Machine-learning estimates.

* Cr(110)–B-terminated VB2(0001) interface: ML-r2SCAN+rVV10 (remark: this method failed a lab check) work of separation 5.18 J/m²
* Cu(001) on TiSi(210) (FeB structure): ML-r2SCAN+rVV10 (remark: this method failed a lab check) work of separation 3.04 J/m²
* Ti(0001) on LiTaO3(11−20) (lithium niobate structure): ML-r2SCAN+rVV10 (remark: this method failed a lab check) work of separation 3.07 J/m²
* Os(0001) on RuO2(110) (rutile structure): ML-r2SCAN+rVV10 (remark: this method failed a lab check) work of separation 2.51 J/m²
* NiAl(110)–TiAl-terminated Ti3AlN(111) interface: ML-r2SCAN+rVV10 (remark: this method failed a lab check) work of separation 4.02 J/m²
* TiN(001)–baddeleyite-structured ZrO2(−111) interface: ML-r2SCAN+rVV10 (remark: this method failed a lab check) work of separation 1.24 J/m²
* La(111)–NiGe(210) interface: ML-r2SCAN+rVV10 (remark: this method failed a lab check) work of separation 2.91 J/m²
* Sn(100) on Mo2C(110) (ζ-Fe2N structure): ML-r2SCAN+rVV10 (remark: this method failed a lab check) work of separation 2.80 J/m²
* Pd(001)–SnO2-terminated BaSnO3(001) interface: ML-r2SCAN+rVV10 (remark: this method failed a lab check) work of separation 1.84 J/m²
* CuAu(101) on TiAl-ended Ti3AlC(111) (antiperovskite structure): ML-r2SCAN+rVV10 (remark: this method failed a lab check) work of separation 3.85 J/m²
* Ga(010)–Mo2C(101) interface: ML-r2SCAN+rVV10 (remark: this method failed a lab check) work of separation 2.98 J/m²
* Co(0001)–CuAlO2(01−12) interface: ML-r2SCAN+rVV10 (remark: this method failed a lab check) work of separation 1.45 J/m²
* Ca(111) on LaGaO3(120) (orthorhombic perovskite structure): ML-r2SCAN+rVV10 (remark: this method failed a lab check) work of separation 2.02 J/m²
* K(110) on ZrO2(100) (polar orthorhombic hafnia structure): ML-r2SCAN+rVV10 (remark: this method failed a lab check) work of separation 0.61 J/m²
* Ga(010) on In2O3(01−12) (corundum structure): ML-r2SCAN+rVV10 (remark: this method failed a lab check) work of separation 1.65 J/m²
* V(110)–Sr-terminated SrSnO3(010) interface: ML-r2SCAN+rVV10 (remark: this method failed a lab check) work of separation 1.65 J/m²